- tetragonal SrCu₄Ti₅ in P4/mmm, no. 123: ML-r²SCAN logarithmic derivative of the magnetic moment with respect to volume 1.0
- orthorhombic Al₃PdIn₁₂ in Pmmm, no. 47: ML-r²SCAN daylight transmission at 10 nm thickness 13 %
- tetragonal Pd₉FeMn₂ in P4/mmm, no. 123: ML-r²SCAN cohesive energy with SOC 4.3 eV/atom
- SrZnO2 in Pnma: ML-r²SCAN r2SCAN E_g w/o SOC 2.7 eV